Properties predicted by machine learning for materials that may not exist (not calculations)

## crystalline HfZrN2 gate electrode on amorphous zirconia
ML-r²SCAN results
remark: a learned potential made the glass; this method failed a lab check
effective work function (EWF): 3.6 eV

## TiOs on ZnO(000-1)
ML-r2SCAN with HSE06 band edges results
remark: this method failed a lab check
barrier height Φ_Bn: 0.3 eV

## SrMnZn2CoF10 (space group P1)
ML-HSE results
ε_inf: 2.2

## tetragonal NaRuSi (space group P4/nmm, #129), (001) face
ML-r²SCAN results
E_vac − E_F: 2.4 eV